Estimates, from a fitted model

For each compound: ML-estimated specific electrical resistance [μΩ cm]; ML-estimated Debye temperature [kelvin]
LiTb = 37.4 194
FeMo<sub>6</sub>Ga<sub>6</sub> [Immm] = 106 417
YZn1.6Mg0.4 = 52 306
Cr<sub>2</sub>SbC = 88 385
Tm<sub>3</sub>HfIn<sub>4</sub>Co<sub>2</sub>Ir<sub>4</sub> = 56 230
V<sub>4</sub>GaSi<sub>3</sub> = 94 616
Rh<sub>1.08</sub>Ga<sub>0.89</sub>Ge<sub>0.11</sub> = 40.0 354
KEu(FeP)<sub>4</sub> = 120 358
ZrNi<sub>3</sub>N = 111 369
Co<sub>0.2</sub>Pt<sub>1.8</sub> [P4/mmm] = 15.8 258
Mn<sub>3</sub>Al<sub>4</sub> = 112 509
Ta<sub>2</sub>SiSe = 110 288
Zr3Ge2 = 79 380
Ce<sub>2.88</sub>La<sub>0.12</sub>InO<sub>0.87</sub> = 70 212
DyMgGe = 73 330
Al<sub>0.98</sub>NiIn<sub>0.02</sub> = 10.3 484
Cr0.95Co0.05 = 36.7 607
Y<sub>2</sub>Au<sub>3</sub>Sn<sub>5</sub> = 47.8 207
Ho<sub>2</sub>CdGe<sub>2</sub> [P4/mbm] = 60 291
LaAgSn = 107 246
Ti<sub>2</sub>CSe = 55 621
TaSb<sub>3</sub> = 66 291
SrCr<sub>2</sub>Sb<sub>2</sub> [I4/mmm] = 58 213
TeSb = 97 172
Cu<sub>23</sub>Ta<sub>6</sub> = 25.9 314
Ca<sub>2</sub>Re<sub>3</sub>O<sub>9</sub> = 116 418
Pt<sub>3</sub>Pb<sub>7</sub> [Im-3m] = 49.1 151
GaAgGe = 44.9 244
EuInSb [P63/mmc] = 242 174
Pd₂NdB₂O = 76 354
CoSn4 = 35.7 259
TlOs<sub>2</sub>O<sub>6</sub> = 345 289